Compound & Symmetry & Method & G-modulus [GPa] \\
\hline
ZnNiP$_2$S$_6$ & C2 & ML-r²SCAN+rVV10 & 23.6 \\